At the ML-r²SCAN level, cubic CuW₃ in Pm-3n shows a plasma frequency of 4.72 eV.
At the ML-r2SCAN+rVV10 with HSE06 band edges level, orthorhombic Ca₂SnO₄(010) deposited on tetragonal Si₃Ge(210) [diamond structure (310)] shows a hole barrier from the film into the substrate of -3.32 eV.
According to ML-r2SCAN+rVV10, monoclinic SnCuO₃(012) surface in P2₁/c has a surface energy per unit area of 1.48 J m-2.
According to ML-r²SCAN, rhombohedral PaBa₃O₆ in R-3 has an estimated electronic band gap of 0.00 eV.